Estimates, from a fitted model

ML-estimated volume per atom [Å³ per atom]
La0.7Bi0.3Mn0.6Sb2: 26.9
ZnSi2O6: 13.41
Al1.95Ga0.05Te: 26.4
BSI: 27.6
CsNaNbNdO5: 16.39
SmFeO4 (Pbam): 11.76
Ba3S6Ge2: 27.0
Li4Mn2O5: 9.00
NaAlGe2C6O5: 15.66
Rb4Ni7Sn2: 25.8
Na2Co(MoO4)2: 13.75
Sr2CuTe0.64W0.36O6: 12.48
KRu2O2: 14.90
Rb2Sc2CdCoSe6: 26.7
Zr2SnBr6: 30.0
KGa2H2N5O2: 13.12
Sr2CaTl2Cu2O8: 13.60
Bi2LiO11ScW2: 12.65
KRb2Si12B3O30: 13.19
Ba6HoN3P2: 27.7
Rb3DyV2O8: 17.62
La3Pb2Cl3O7: 18.29
ErP3Cl2: 23.4
RbAlV2O7: 14.78